# Surrogate-model predictions (not calculations)

ML-r2SCAN+rVV10 run on Fm-3m NaCl(110) on top of I-42d AgAlTe2(110) (remark: this method failed a lab check) finished: work of separation per unit area = 0.54 J m-2
ML-r2SCAN+rVV10 run on Fddd TiSi2(111) on top of P63/mmc Ho(0001) (remark: this method failed a lab check) finished: work of separation per unit area = 3.21 J m-2
ML-r2SCAN+rVV10 run on F-43m ZnS(110) on top of Pnma YAlO3(110) (remark: this method failed a lab check) finished: work of separation per unit area = 1.20 J m-2
ML-r2SCAN+rVV10 run on P-3m1 SnS2(0001) on top of Fd-3m Ge(110) (remark: this method failed a lab check) finished: work of separation per unit area = 0.65 J m-2
ML-r2SCAN+rVV10 run on F-43m CdSe(110) on top of Pnma GeSe(001) (remark: this method failed a lab check) finished: work of separation per unit area = 0.30 J m-2
ML-r2SCAN+rVV10 run on P-3m1 Sb2Te(0001) on top of I4/m Nb21S8(110) (remark: this method failed a lab check) finished: work of separation per unit area = 2.61 J m-2
ML-r2SCAN+rVV10 run on Im-3m V(110) on top of Ama2 Sr2GeSe4(100) (remark: this method failed a lab check) finished: work of separation per unit area = 2.35 J m-2
ML-r2SCAN+rVV10 run on R-3m RbTmS2(10-14) on top of I-42d CuBSe2(101) (remark: this method failed a lab check) finished: work of separation per unit area = 0.71 J m-2